# Neural-network predictions for possibly hypothetical materials (not simulated directly)

With ML-DFT (r2SCAN), we obtain for the Na2ZnSn2O6 (010) surface in C2/c, monoclinic an ionisation energy of 5.5 eV. With ML-DFT (r2SCAN), we obtain for amorphous Fe54W27La19 oxide (remark: a learned potential made the glass) a static relative permittivity of 15. With ML-RPBE, we obtain for the TbCo6Bi6 (001) surface in Immm, orthorhombic a RPBE adsorption energy of OH of -0.5 eV. Calculations on Sc3B in C2/m with ML-r²SCAN, from the Fermi surface yield an average plasma frequency of 1.9 eV. With ML-DFT (r2SCAN), we obtain for ZrSbTeSe in P4/n, tetragonal a ΔH_f of -0.9 eV/atom. With ML-DFT (r2SCAN), we obtain for HfZrRuIr in F-43m, cubic a modulus of rigidity of 52 GPa. Calculations on YSc15Ta16O64 in C2 with ML-DFT (r2SCAN) yield an effective mass of a hole (m*_h) of 5 m_e. With ML-DFT (r2SCAN), we obtain for LiAg3 in P63/mmc, hexagonal a bulk modulus B_0 of 75 GPa. Calculations on Dy4O5S in P-3m1, trigonal with ML-r²SCANh (remark: without LO-TO splitting) yield a highest-frequency Γ mode without LO–TO splitting of 566 1/cm. With ML-DFT (r2SCAN), we obtain for LaPtIn in P-62m, hexagonal a bulk resistivity at room temperature of 65 μΩ·cm. Calculations on the (011) surface of K2BaNpO5 in Immm with ML-DFT (r2SCAN) yield an ionisation energy of 3.0 eV. With ML-DFT (r2SCAN), we obtain for a stack with a mixed oxide of zirconium (75%) and thorium (25%) between amorphous SiO2 and amorphous HfO2 (remark: a learned potential made the glass; this method failed a lab check; the HfO2 is largely crystalline) a shift in threshold voltage of -0.18 V. With ML-r²SCAN+U, we obtain for In2TeTiO6 in Cmc21, orthorhombic (remark: without LO-TO splitting) a highest-frequency Γ mode without LO–TO splitting of 814 1/cm. With ML-r²SCAN+rVV10, we obtain for the Nb(100)/monolayer WS2 junction a work of adhesion W_adh for rigid separation of 2.0 J/m². Calculations on GeSb2Te4(0001) covered by Li2S(111), fit 2 with ML-r²SCAN+rVV10 (remark: this method failed a lab check) yield a separation work of 0.3 J/m². With ML-r²SCAN+rVV10 with HSE06 band edges, we obtain for Ti(0001) in contact with YVO4(100) an E_c − E_F at the interface of 0.4 eV. Calculations on a-P2O5-MgO-TiO2 (34.2 mol% TiO2 and 26.6 mol% P2O5, balance MgO) with ML-DFT (r2SCAN) (remark: a learned potential made the glass) yield a static relative permittivity of 10. With ML-hybrid DFT (HSE06), we obtain for Rb2CoAgH6 in P-3m1, trigonal a predicted band gap of 3.7 eV. Calculations on hexagonal GaN(11-20) covered by CoSi2(111) with ML-r²SCAN+rVV10 (remark: this method failed a lab check) yield a separation work of 2.4 J/m². With ML-DFT (r2SCAN), we obtain for Ni3B on AlGaAs2(001) an interfacial energy per unit area (γ_int) of 1.2 J/m². With ML-r²SCAN+U and HSE06, we obtain for Mg2InWO6 in P1, triclinic a low-frequency dielectric constant of 16. Calculations on amorphous Nb38Hf33Zr29 oxide with ML-DFT (r2SCAN) (remark: a learned potential made the glass) yield a static relative permittivity of 22. Calculations on the Ca6LaZn2 (0001) surface in P-3m1, trigonal with ML-DFT (r2SCAN) yield a WF of 2.8 eV. With ML-HSE06 + spin-orbit coupling, we obtain for the Al0.5Ga0.5As0.125Sb0.875/AlxGa1−xSb (x = 0.5625) interface, strained to InAs (001) (remark: this method failed a lab check) a valence band discontinuity ΔE_v (positive if higher in Al0.5Ga0.5As0.125Sb0.875) of 0.0 eV. With ML-r²SCAN+rVV10 with HSE06 band edges, we obtain for I-42d MgGeP2(001) on I4/mcm Ba3SiO5(110) a valence band discontinuity ΔE_v (positive if higher in MgGeP2) of 1.7 eV. Calculations on cubic HfO2(111) covered by GaP(110) with ML-r²SCAN+rVV10 (remark: this method failed a lab check) yield a separation work of 0.7 J/m². With ML-DFT (r2SCAN), we obtain for Dy3CuSnO7 in P63, hexagonal an ε_∞ of 4.4. With ML-r²SCAN+rVV10 with HSE06 band edges, we obtain for the TiSe2/monolayer h-BN junction (remark: this method failed a lab check) an E_c − E_F at the interface of 4.0 eV. Calculations on magnesium metavanadate in P4122, tetragonal with ML-r²SCAN+U yield an effective mass of electrons of 7 m_e. Calculations on the IrAl3 (111) surface in P42/mnm, tetragonal with ML-r²SCAN+rVV10 yield a WF of 4.3 eV. Calculations on TiNb3Co7As in Pnma with ML-r²SCAN+rVV10 yield a ΔH_f of -0.2 eV/atom. Calculations on AlGaAs2(001) [zincblende (100)] covered by CaZrO3(010) with ML-r²SCAN+rVV10 (remark: this method failed a lab check) yield a separation work of 1.3 J/m².